Rough figures, taken from calculations and perturbed at random.

Modelling vanadium migration by the interstitial mechanism in La2O3 (P-3m1, hexagonal, charge +2, unpaired electrons: 3) (remark: The lowest form's or the saddle's largest moves, in the smaller cell and then in HSE06, add up to over 0.8 Å, so HSE06's value is less sure) with approximate HSE, one finds that the 2D migration barrier in the (0 0 1) plane is about 1.7 eV.
Going by approximate HSE06 with spin–orbit coupling, the change in n-type Schottky barrier height for the S_Si defect coordinated to 1 Co and 4 Si at site 4 in plane 2 of Si/a-Co0.50Si0.50 junction sample 2 should be about -0.72 eV.
With exchange and correlation described by approximate r²SCAN, the unrelaxed Wad for crystalline Tc in contact with a-Al2O3, with 2 O/nm² at the interface (remark: a learned potential made the glass) is 2.11 J/m^2.
The table lists the approximate HSE interfacial segregation energy (Si bulk reference) for a substitutional Bi impurity (Ge or Si site) at the Si0.5Ge0.5-on-Si(001) interface (1.69×10¹⁴ per cm²) (remark: the alloy is an ordered stand-in) as about 0.0 eV.
